Neither calculated nor measured, every value below is a machine-learned model's estimate of what the named method would find. Some random noise has been added.

The entry for As on a host lattice site where Pb (fcc) meets Si(111) (remark: an idealized interface) records the surrogate r2SCAN segregation energy per atom (most stable interface position minus a position inside the semiconductor) as about -0.9 eV.
Checked the surrogate r2SCAN interfacial segregation energy for the Bi_Si substitutional defect in the interfacial region of Ir2Si/Si(110) (remark: an idealized interface) and got about -1.20 eV.
This section concerns Os (hcp) on Si(110) with Mg on a host lattice site at the interface (remark: an idealized interface), whose bulk-to-interface transfer energy (dopant energy at the best interface site minus that in the semiconductor) in surrogate r2SCAN is about -3.4 eV.
Turning to a substitutional B atom located at the Si(110)/LaGe (relaxed from COD 7222537) boundary (remark: an idealized interface), the surrogate r2SCAN segregation energy per atom (most stable interface position minus a position inside the semiconductor) amounts to about -1.07 eV.
Method: surrogate r2SCAN; property: segregation energy (negative when the best interface site is more stable than a site inside the semiconductor); structure: the Ni_i defect at the plane of contact between amorphous Y0.8Al0.2O1.5 and Si(001) (remark: an idealized interface; a learned potential made the glass); value: -0.4 eV.
Our surrogate r2SCAN estimate of the bulk-to-interface transfer energy (dopant energy at the best interface site minus that in the semiconductor) for a single N interstitial at the Pt2Sn3/Si(001) interface (remark: an idealized interface) is -2.3 eV.
For a substitutional Ge atom located at the Si(110)/Hf2Au (relaxed from COD 1510176) boundary (remark: an idealized interface), the dopant segregation energy expected from surrogate r2SCAN is about 0.2 eV.
